Neural-network predictions for materials that may not exist.

Formula, Space group, System, Theory, Surface energy [J/m2]
barium titanium oxide Ba6TiO8, Fm-3m, (111) surface plane, ML-r2SCAN+rVV10, 0.65
zinc zirconium titanium nitride Zn3ZrTi2N6, Cc, (010) surface plane, ML-r2SCAN, 1.65